| compound | symmetry | functional | product of bulk resistivity and mean free path (ρ_0λ) along the optimal axis [×10⁻¹⁶ Ω m²] |
|---|---|---|---|
| TiRhPt₁₄ | No. 123 | ML-r²SCAN | 6.9 |